# Machine-learning estimates for real and hypothetical materials

## SrGe₇P₁₂ in R3̄
ML-r2SCAN+rVV10 results
estimated band gap: 1.2 eV

## BaMg2S3 in Immm
ML-r2SCAN results
estimated band gap: 2.5 eV

## SnCs₅As₂P in P2₁/c
ML-r2SCAN+rVV10 results
estimated band gap: 0.9 eV

## Rh₄Ir₃Zn₁₁Se₁₂S₈ in P1̄
ML-r2SCAN+D4 results
estimated band gap: 0.0 eV

## Mn₂La₂AgSBr in R3m
ML-PBEsol results
estimated band gap: 0.0 eV

## Be₄Si₂BPN₈ in P1
ML-r2SCAN results
estimated band gap: 5.5 eV

## Zn₂Au₃Sr₃ in Cmcm
ML-r2SCAN results
estimated band gap: 0.0 eV

## Hf₃GeO₈ in Immm
ML-r2SCAN results
estimated band gap: 3.7 eV

## GdMgSO₇H₃ in Pc
ML-r2SCAN+U results
estimated band gap: 5.0 eV

## U₂GeGa₅ in I4/mmm
ML-PBEsol results
estimated band gap: 0.0 eV

## MoAg₂ThO₆ in P2₁
ML-r2SCAN results
estimated band gap: 1.8 eV

## Cu₂Ni₂Co in P4/nmm
ML-r2SCAN results
estimated band gap: 0.0 eV

## BeCs₄P₂ in R3̄m
ML-r2SCAN results
estimated band gap: 1.3 eV

## NiRu₂ScC in P222₁
ML-r2SCAN results
estimated band gap: 0.0 eV

## Tl₂SiO₃ in P4/n
ML-r2SCAN results
estimated band gap: 2.4 eV

## Mg2TiZn5In10Si in P3
ML-r2SCAN results
estimated band gap: 0.0 eV

## YSc3CrFe3Ge4 in Cmm2
ML-r2SCAN results
estimated band gap: 0.0 eV

## Sc2ZrGa5B2 in P4/mbm
ML-r2SCAN results
estimated band gap: 0.0 eV

## Ge₆O in Cmmm
ML-r2SCAN results
estimated band gap: 0.0 eV

## Fe₄Ga₂Cs₃Ge₃Br₈Cl₁₆ in P4₂/nnm
ML-r2SCAN+U+rVV10 results
estimated band gap: 0.1 eV

## Mn₃H₁₆RuN₈F₈ in P4̄2₁m
ML-r2SCAN+rVV10 results
estimated band gap: 0.9 eV

## Ir₉Co₅Sc₂Mg₇ in Pm3̄m
ML-r2SCAN results
estimated band gap: 0.0 eV

## GePbSe₄ in Pa3̄
ML-r2SCAN results
estimated band gap: 0.9 eV

## Cd₅Se₃ in P1̄
ML-r2SCAN results
estimated band gap: 0.2 eV